# Predictions of a model fitted to DFT for real and hypothetical materials (not first-principles results)

SnH2F2 in No. 229 was studied in ML-r2SCAN+rVV10, where its effective mass of a hole (m*h) equals 1.06 m0. Within ML-r2SCAN meta-GGA, AuCuGa2O2 in No. 147 is found to have a bulk resistivity at room temperature of 17.3 μΩ-cm.